Output of a DFT surrogate for known or invented materials (not calculations).

Within ML-r²SCAN+rVV10, an Au(001) coating on ruthenium diboride-structured OsB2(110) (remark: this method failed a lab check) is found to have a work of separation W_sep of 2.74 J/m2. a Pt(001) coating on Fe2P-structured Pd2Si(0001) was studied in ML-r²SCAN+rVV10 (remark: this method failed a lab check), where its work of separation W_sep equals 3.79 J/m2. Within ML-r²SCAN+rVV10, a NiAl(110) coating on FeSi-structured RhSi(110) (remark: this method failed a lab check) is found to have a work of separation W_sep of 2.85 J/m2. Within ML-r²SCAN+rVV10, a W(110) coating on K2NiF4-structured Sr2TiO4(001) (remark: this method failed a lab check) is found to have a work of separation W_sep of 1.38 J/m2. Within ML-r²SCAN+rVV10, Cu3Au(111) on MoN-ended MoN(11−20) (δ-MoN structure) (remark: this method failed a lab check) is found to have a work of separation W_sep of 2.73 J/m2. Within ML-r²SCAN+rVV10, an Os(0001) coating on C(0001) (graphite type) (remark: this method failed a lab check) is found to have a work of separation W_sep of 0.62 J/m2. a Tl(0001) coating on B-terminated CuAl2-structured Mo2B(001) was studied in ML-r²SCAN+rVV10 (remark: this method failed a lab check), where its work of separation W_sep equals 1.54 J/m2. Within ML-r²SCAN+rVV10, K(110) on TiSi2(010) (C49 structure) (remark: this method failed a lab check) is found to have a work of separation W_sep of 0.94 J/m2. Within ML-r²SCAN+rVV10, a CuPd(110) coating on Nb-terminated 211 MAX-structured Nb2AlC(0001) (remark: this method failed a lab check) is found to have a work of separation W_sep of 4.81 J/m2. an AgMg(110) coating on ZrO2-terminated cubic perovskite-structured BaZrO3(001) was studied in ML-r²SCAN+rVV10 (remark: this method failed a lab check), where its work of separation W_sep equals 1.03 J/m2. Within ML-r²SCAN+rVV10, Ag(111) on ZnTiO3(10−14) (ilmenite structure) (remark: this method failed a lab check) is found to have a work of separation W_sep of 0.77 J/m2. Within ML-r²SCAN+rVV10, a Cd(0001) coating on rock salt-structured NaF(110) (remark: this method failed a lab check) is found to have a work of separation W_sep of 0.44 J/m2. Be(0001) on Ti-ended CaTiO3(010) (orthorhombic perovskite structure) was studied in ML-r²SCAN+rVV10 (remark: this method failed a lab check), where its work of separation W_sep equals 1.14 J/m2. Pd(111) on ZnTiO3(10−14) (ilmenite structure) was studied in ML-r²SCAN+rVV10 (remark: this method failed a lab check), where its work of separation W_sep equals 1.24 J/m2. Within ML-r²SCAN+rVV10, a Zn(0001) coating on BaO-terminated cubic perovskite-structured BaSnO3(001) (remark: this method failed a lab check) is found to have a work of separation W_sep of 0.69 J/m2. Within ML-r²SCAN+rVV10, Ga(010) on LaAlO3(10−10) (rhombohedral perovskite structure) (remark: this method failed a lab check) is found to have a work of separation W_sep of 0.90 J/m2. a Sb(0001) coating on rock salt-structured BaO(001) was studied in ML-r²SCAN+rVV10 (remark: this method failed a lab check), where its work of separation W_sep equals 0.39 J/m2. Within ML-r²SCAN+rVV10, a NiAl(110) coating on rock salt-structured VC(001) (remark: this method failed a lab check) is found to have a work of separation W_sep of 2.21 J/m2. a Ru(0001) coating on pseudobrookite-structured Ta3N5(011) was studied in ML-r²SCAN+rVV10 (remark: this method failed a lab check), where its work of separation W_sep equals 2.24 J/m2. Within ML-r²SCAN+rVV10, a Na(110) coating on C-terminated ζ-Fe2N-structured W2C(110) (remark: this method failed a lab check) is found to have a work of separation W_sep of 1.50 J/m2. Within ML-r²SCAN+rVV10, a Zn(0001) coating on Ti-terminated 211 MAX-structured Ti2AlN(0001) (remark: this method failed a lab check) is found to have a work of separation W_sep of 3.54 J/m2. an Au(111) coating on zircon-structured YPO4(100) was studied in ML-r²SCAN+rVV10 (remark: this method failed a lab check), where its work of separation W_sep equals 0.59 J/m2. Within ML-r²SCAN+rVV10, a Bi(0001) coating on O-terminated delafossite-structured PdCoO2(0001) (remark: this method failed a lab check) is found to have a work of separation W_sep of 1.49 J/m2. a Rh(111) coating on ZrO2(101) (tetragonal zirconia type) was studied in ML-r²SCAN+rVV10 (remark: this method failed a lab check), where its work of separation W_sep equals 1.52 J/m2.